These calculated values have been blurred a little, so none is exact

{"compound": "4H-SiC", "space_group": "P63mc", "system": "1NN complex of the C vacancy with N on the C sublattice", "method": "approximate HSE06", "+2/+1 thermodynamic level (from VBM) [eV]": 1.44}
{"compound": "monoclinic HfO2", "space_group": "P21/c", "system": "Nb-on-Hf substitution next to C substituting for O", "method": "approximate HSE06", "remark": "C_O–Nb_Hf(+5) may not be converged", "ε(+5/+4) − E_V [eV]": 1.61}